# Approximate values from a learned model for real and hypothetical materials

- YScZr2Sb4 in P2/m: ML-r²SCAN cohesive energy 4.73 eV/atom
- NaSr<sub>3</sub>AcCr<sub>2</sub>O<sub>14</sub> in P-1, triclinic: ML-r2SCAN shifted to the HSE06 gap efficiency of an ideal solar cell 0.5 μm thick by direct absorption 0.9 %
- Ge<sub>4</sub>As<sub>2</sub>Te<sub>7</sub>(0001)/Ag<sub>3</sub>AsSe<sub>3</sub>(11-20) heterojunction: ML-r2SCAN+rVV10 with HSE06 band edges conduction offset (film less substrate) -1.00 eV
- BaSrMgAs<sub>2</sub> in P4/mmm, tetragonal: ML-r2SCAN+rVV10 and r2SCAN hole polaron binding 25.7 meV
- La<sub>4</sub>BiSe<sub>2</sub>P in Imma, orthorhombic: ML-r2SCAN+rVV10 reflectance (dip in reflectance) 20.0 %
- Pnma IrGe(001) on Fm-3m LiI(100): ML-r2SCAN+rVV10 with HSE06 band edges (remark: this method failed a lab check) hole barrier 1.90 eV
- BaCuF6 in P-1: ML-r²SCAN longitudinal sound speed 3.92 km/s
- CuMg<sub>2</sub>AlS<sub>4</sub> in I-42m, tetragonal, Mn substituting for Mg (MnMg), under the most favorable growth conditions for the defect: ML-r2SCAN with HSE06 band edges (remark: further charges may be stable) formation energy with Fermi level at valence band top (charge +2) -0.07 eV
- Ba<sub>2</sub>SiSeS<sub>3</sub> in Immm, orthorhombic: ML-r²SCAN total infrared intensity 2953 km/mol
- MgMnGe<sub>2</sub>O<sub>6</sub> in C2/c, monoclinic: ML-r2SCAN+U net moment 0.000 μB/atom
- Y<sub>5</sub>Te<sub>8</sub> in C2/m, monoclinic: ML-r2SCAN+rVV10 states at the Fermi level 0.358 per eV per atom
- BaCoSn<sub>2</sub> in Cmcm, orthorhombic: ML-r²SCAN elastic constant (C13) 34 GPa